Properties predicted by machine learning for possibly hypothetical materials:

ML-r2SCAN+rVV10 gives the CuC₂S₂O₆F₆ bilayer (remark: this method failed a lab check) a W_sep of 0.162 J/m^2.